Surrogate-model predictions

* cubic HfW<sub>2</sub>(111) grown on orthorhombic BaSiO<sub>3</sub>(001): ML-estimated r²SCAN+rVV10 (remark: this method failed a lab check: work of separation) W<sub>sep</sub> 1.67 J m-2
* hexagonal PtSb(10-11) grown on cubic PbSe(100): ML-estimated r²SCAN+rVV10 (remark: this method failed a lab check: work of separation) W<sub>sep</sub> 0.98 J m-2
* TaB(111) with a CuPd(110) overlayer: ML-estimated r²SCAN+rVV10 (remark: this method has passed no lab check, and failed one on pairs that react) W<sub>sep</sub> 4.07 J m-2
* Fm-3m Ir(110) on Pnma InSbS3(001): ML-estimated r²SCAN+rVV10 (remark: this method failed a lab check: work of separation) W<sub>sep</sub> 2.32 J m-2